Approximate values: calculated results with some random noise added.

The entry for the N_O–Ti_Zr complex in baddeleyite (ZrO2) records the approximate r2SCAN (+4/+3) transition level above the valence band as 0.19 eV.
If you need the (+4/+3) transition level above the valence band for the Ga_Ge–N_O complex in argutite (GeO2) (remark: Ga_Ge–N_O(+4) may not be converged; Ga_Ge–N_O(+3) has rearranged away from the named sites), approximate PBE0 gives 1.07 eV.
Approximate PBE0 | the In_Hf–Ti_Hf complex in monoclinic HfO2 (P21/c) | (−1/−2) double acceptor level above the valence band | 4.17 eV
Evaluating the (0/−1) acceptor level above the valence band for the Ga_Al–Vac_O complex in alpha-Al2O3 with approximate HSE06 gives about 7.4 eV.
The approximate PBE0 prediction for the (−2/−3) triple acceptor level above the valence band of the Nb_Sn–Vac_Sn complex in cassiterite (SnO2) (remark: Nb_Sn–v_Sn can rearrange into a lower defect) is about 2.49 eV.
At the approximate PBE0 level, the (−1/−2) double acceptor level above the valence band for the Al_Zr–N_O complex in ordered Hf0.5Zr0.5O2 (Pc, alloy in an ordered configuration) is 3.3 eV.
Entry for Si vacancy in diamond cubic Si (Fd-3m): approximate HSE06 (+2/+1) double donor level above the valence band = about -0.18 eV.
Next is the F_O–H_i complex in quartz-type GeO2 (remark: F_O–H_i(-2) has rearranged away from the named sites; the host may rearrange around F_O–H_i(-2); at or just beyond a band edge in HSE06), where approximate HSE06 puts the (0/−2) transition level above the valence band at 5.2 eV.
What does approximate PBE0 give for the (−2/−3) triple acceptor level above the valence band of a vacancy of N next to interstitial H in beta-Si3N4 (P63/m)? 5.46 eV.
When the Ge_Si–Zn_Si complex in diamond cubic Si (Fd-3m) is treated with approximate r2SCAN, the (−1/−2) double acceptor level above the valence band is about 0.9 eV.
Note that the approximate r2SCAN (0/−1) acceptor level above the valence band for B on Si's site next to interstitial Ni in diamond cubic Si (Fd-3m) is -0.09 eV.
The approximate PBE0 prediction for the (+2/−1) transition level above the valence band of a C_O center in rutile SnO2 is 2.66 eV.
According to approximate PBE0, the (−1/−2) double acceptor level above the valence band for the Hf_Zr–Si_Zr complex in monoclinic ZrO2 (remark: some electrons of Hf_Zr–Si_Zr(-2) may be the host's own) equals 5.44 eV.
The predicted (+2/0) transition level above the valence band for Sr on Hf's site next to Sr on Hf's site in HfO2 (Pca21) (remark: the host may rearrange around Sr_Hf–Sr_Hf(+2)), using approximate PBE0, is about 1.16 eV.
